At ambient conditions the ML-estimated band gap energy of Cu4MgGe2Se6 is 1.2 eV. At ambient conditions the ML-estimated band gap energy of CuNdSeO is 2.2 eV. At ambient conditions the ML-estimated band gap energy of Sn0.99In0.02Ga0.02Se0.25Te0.75 is 0.37 eV. At ambient conditions the ML-estimated band gap energy of LaS1.8Se0.2 is 2.2 eV. At ambient conditions the ML-estimated band gap energy of Al7P3As4 is 1.9 eV. At ambient conditions the ML-estimated band gap energy of Ba0.94Ge0.06Se is 2.9 eV. At ambient conditions the ML-estimated band gap energy of NbAl2Sr8O14 is 4.3 eV. At ambient conditions the ML-estimated band gap energy of SnSeRu is 0.52 eV. At ambient conditions the ML-estimated band gap energy of NiCa2O2Br2 is 3.2 eV. At ambient conditions the ML-estimated band gap energy of Mg0.1Ni0.9O is 3.8 eV. At ambient conditions the ML-estimated band gap energy of I4/mmm Nd2Ce2Se2O5 is 2.5 eV. At ambient conditions the ML-estimated band gap energy of Mg0.66Zn0.34O is 5.4 eV. At ambient conditions the ML-estimated band gap energy of CrIn4CeS9 is 2.0 eV. At ambient conditions the ML-estimated band gap energy of PbLi4Se3 is 2.0 eV. At ambient conditions the ML-estimated band gap energy of MoTiS5 is 0.50 eV. At ambient conditions the ML-estimated band gap energy of InSn9Sb7Te21 is 0.29 eV.